Surrogate-model predictions

## SiC, Mn interstitial in the +3 charge state, 4H
ML-HSE06 results
hopping barrier for long-range diffusion: 2.8 eV

## rutile SnO2, Br_int(-1)
ML-estimated r2SCAN results
energy barrier for diffusion (excluding formation): 0.39 eV

## anatase TiO2, As atom at an interstitial site carrying total charge +3
ML-r2SCAN results
activation energy for migration: 1.45 eV

## AlAs, Si_As with a neighbouring V_As carrying total charge -2, zinc-blende
ML-r2SCAN results
activation energy for migration: 2.74 eV

## Al2O3, Ta(i)(+5), θ-phase
ML-estimated r2SCAN results
migration barrier: 2.32 eV

## ZnO [P63mc], mobile interstitial I [+1], wurtzite
ML-HSE06 results
hopping barrier for long-range diffusion: 0.66 eV

## HfO2 [P21/c], As migration by the vacancy mechanism, monoclinic, on O's site, paired with a vacancy of O, charge +3
surrogate r2SCAN results
migration barrier: 2.73 eV

## zinc-blende GaSb, Hf_Ga–V_Ga complex [-2]
ML-estimated r2SCAN results
migration barrier: 1.91 eV

## bixbyite Sc2O3, W atom at an interstitial site [+3]
ML-estimated r2SCAN results
migration enthalpy: 2.36 eV

## CdTe [F-43m], Cu on interstitial sites in the +2 charge state, zinc-blende
surrogate HSE06 results
rate-limiting migration barrier: 0.47 eV

## TiSi2, C_Si-V_Si pair, C54
ML-estimated r2SCAN results
migration barrier: 0.99 eV

## Y2O3 [Ia-3], migration of interstitial sulfur, bixbyite, charge +2
ML-predicted r2SCAN results
hopping barrier for long-range diffusion: 1.56 eV

## ZnS, Ta_Zn + V_Zn complex in the -2 charge state, zinc-blende
ML-predicted r2SCAN results
migration barrier: 1.59 eV